amorphous Sn64Ga19La17 oxide; ML-r2SCAN+rVV10 (remark: a learned potential made the glass); E: 115 GPa
a-Si0.7B0.22Al0.08O1.85; ML-r2SCAN+rVV10 (remark: a learned potential made the glass); E: 56 GPa
amorphous Si33H30N29C8 at 2.417 g/cm³; ML-r2SCAN+rVV10 (remark: a learned potential made the glass); E: 149 GPa
a-Mg0.51Al0.49O1.245; ML-r2SCAN+rVV10 (remark: a learned potential made the glass); E: 133 GPa